These calculated values have been blurred a little, so none is exact.

Method: approximate HSE06 hybrid DFT; property: metastable (3+/2+) triple donor level below the conduction band; structure: the V(O)–S(O) center in monoclinic HfO₂ (P2₁/c, #14) (remark: a level of S_O–v_O may be missing); value: 4.67 eV.
The metastable (-/2-) double acceptor level below the conduction band that approximate HSE06 hybrid DFT assigns to Mg on In's site next to Zn on In's site in bixbyite In2O3 (Ia-3) is 1.70 eV.
Modelling F on O's site next to a vacancy of Hf in HfO2 (Pca21) (remark: F_O–v_Hf can rearrange into a lower defect) with approximate HSE06 hybrid DFT, one finds that the metastable (-/2-) double acceptor level below the conduction band is 4.10 eV.
For reference, the approximate HSE06 hybrid DFT metastable (2-/3-) triple acceptor level below the conduction band for Mg on In's site next to a vacancy of In in bixbyite In2O3 (Ia-3) is 0.30 eV.
Note on the Sc(Hf)–Al(Zr) center in ordered Hf₀.₅Zr₀.₅O₂ (Pc, #7, modeled as an ordered alloy) (remark: the host may rearrange around Al_Zr–Sc_Hf(0); Al_Zr–Sc_Hf can rearrange into a lower defect): metastable (+/0) donor level below the conduction band with approximate HSE06 hybrid DFT is 4.8 eV.
Approximate HSE06 hybrid DFT | the V(S)–Na(Zn) center in sphalerite (ZnS) | metastable (+/0) donor level below the conduction band | about 1.8 eV
